Neural-network predictions for possibly hypothetical materials:

Sr8CaSbPO6 [I4mm] / ML-r2SCAN / electron effective mass m*: 0.4 m_0
InLaN2 [R-3m] / ML-r2SCAN / electron effective mass m*: 0.4 m_0
C4H9Ir [P21/c] / ML-r2SCAN+rVV10 / electron effective mass m*: 2.0 m_0
Cs2O8P2Zr [P-3m1] / ML-r2SCAN / electron effective mass m*: 1.2 m_0
NRbS2Se [Immm] / ML-r2SCAN+rVV10 / electron effective mass m*: 0.6 m_0
TiAl5BiW2O16 [P21] / ML-r2SCAN+U / electron effective mass m*: 5 m_0
K2MoO4 [Pnma] / ML-r2SCAN / electron effective mass m*: 6 m_0
As2Mg2OSr2 [P6_3/mmc] / ML-r2SCAN+rVV10 / electron effective mass m*: 0.3 m_0
AlBa5InS3Te6Zn [P2_1/c] / ML-r2SCAN+rVV10 / electron effective mass m*: 0.7 m_0
Na4La2PuBiPb2Se10 [C2/m] / ML-r2SCAN+rVV10, without spin-orbit coupling, over all directions / electron effective mass m*: 14 m_0
Si24H23BrTe3 [P1] / ML-r2SCAN+rVV10 / electron effective mass m*: 1.2 m_0
KBa3IrO6 [R-3c], carriers: electrons / ML-HSE06 with spin-orbit coupling where it matters / electron effective mass m*: 7 m_0
SnN2O6F2 [Cmc21] / ML-r2SCAN+rVV10 / electron effective mass m*: 1.8 m_0
As8HgSi4Zn3 [P222_1] / ML-r2SCAN / electron effective mass m*: 0.13 m_0
Be4CaN4Sr [P-3m1] / ML-r2SCAN / electron effective mass m*: 0.6 m_0
Fr3Ca2H7 [I4/mmm] / ML-r2SCAN / electron effective mass m*: 0.6 m_0
Ba2O6PuZr [C2/c] / ML-r2SCAN / electron effective mass m*: 11 m_0
Cl12Fe3Fr4Mn [C2/m] / ML-r2SCAN+U+rVV10 / electron effective mass m*: 15 m_0
As2N2O22Si7Zr7 [P1] / ML-r2SCAN+rVV10 / electron effective mass m*: 6 m_0
Ba11CdO16Sr4 [I4/mmm] / ML-r2SCAN / electron effective mass m*: 0.6 m_0
H19C14N4Cl2F5 [C2/m] / ML-r2SCAN+U / electron effective mass m*: 6 m_0
I5Li2Rb3 [Imm2] / ML-r2SCAN+rVV10 / electron effective mass m*: 0.4 m_0
CaF4OPd [C2/m] / ML-r2SCAN+rVV10 / electron effective mass m*: 3 m_0
AuPOS [P21] / ML-r2SCAN / electron effective mass m*: 0.9 m_0
C20H11Cl2PO2 [P-1] / ML-r2SCAN+rVV10 / electron effective mass m*: 7 m_0
Gd7As7H14C8O8 [P-1] / ML-r2SCAN+rVV10 / electron effective mass m*: 5 m_0
Ca2MoO4 [Fd-3m] / ML-r2SCAN+rVV10 / electron effective mass m*: 3 m_0
MnO4Sn [Cmmm] / ML-r2SCAN / electron effective mass m*: 0.6 m_0
Y3AsO7 [Cmcm] / ML-r2SCAN / electron effective mass m*: 0.7 m_0
Sr3BiAs [P21/c] / ML-r2SCAN+rVV10 / electron effective mass m*: 0.16 m_0
BrO5V [Cc] / ML-r2SCAN+rVV10 / electron effective mass m*: 2.4 m_0
AgK5P2 [C2] / ML-r2SCAN+rVV10 / electron effective mass m*: 0.3 m_0